ML estimates for real and hypothetical materials (not simulated directly):

We ran ML-r²SCAN on the Nb-Cr-In compound NbCr4In in F-43m and found that its ħω_p is 3.54 eV.